Machine-learning estimates, not calculations

SiTe₂ (011̄1) (P3̄m1) covered by TiAl₃ (001) (I4/mmm) by surrogate r2SCAN+rVV10 => ideal work of separation (W_sep) 2.38 J/m2
Mo(110) on ZnTiO3(10−14) (ilmenite structure) by surrogate r2SCAN+rVV10 (remark: this method failed a lab check: a work of adhesion's change between two substrates) => separation work 2.14 J/m2